ML estimates for possibly hypothetical materials.

ML-r2SCAN+rVV10 run on F10H10ClAgNO3 (P-1) finished: E_CB2 − E_CB1 = 2.83 eV
ML-r2SCAN meta-GGA run on CaNi(CO3)2 (C2/c) finished: E_CB2 − E_CB1 = 0.03 eV
ML-r2SCAN+rVV10 run on K2CuPo2 (P-1) finished: E_CB2 − E_CB1 = 0.69 eV
ML-r2SCAN+rVV10 run on Ca2MgP2 (Cmc21) finished: E_CB2 − E_CB1 = 0.80 eV
ML-r2SCAN+rVV10 run on Sr2NBr (R-3m) finished: E_CB2 − E_CB1 = 1.72 eV
ML-r2SCAN+rVV10 run on Ca2Zn9Ga2Te8S6 (P1) finished: E_CB2 − E_CB1 = 0.43 eV
ML-r2SCAN meta-GGA run on Ba3Ge2O7 (P-1) finished: E_CB2 − E_CB1 = 0.89 eV
ML-r2SCAN+rVV10 run on YBiBr6 (C2) finished: E_CB2 − E_CB1 = 0.07 eV
ML-r2SCAN+rVV10 run on ordered Mg0.25Cd0.5Zn0.25Te (I-4) finished: E_CB2 − E_CB1 = 1.02 eV
ML-r2SCAN meta-GGA run on InSc3O6 (C2) finished: E_CB2 − E_CB1 = 0.75 eV
ML-r2SCAN+rVV10 run on Ge12H12N2O7 (P2_12_12) finished: E_CB2 − E_CB1 = 0.03 eV
ML-r2SCAN+rVV10 run on MgAlPO (P2) finished: E_CB2 − E_CB1 = 0.68 eV
ML-r2SCAN+rVV10 run on Cs2GeS4 (C2/m) finished: E_CB2 − E_CB1 = 0.26 eV
ML-r2SCAN+rVV10 run on Hg3Ge2H2PbO9 (P-1) finished: E_CB2 − E_CB1 = 1.03 eV
ML-r2SCAN+rVV10 run on C10H16Ta2O8Pd (P1) finished: E_CB2 − E_CB1 = 0.18 eV
ML-r2SCAN+rVV10 run on Ba6PN2I3 (C2/m) finished: E_CB2 − E_CB1 = 0.29 eV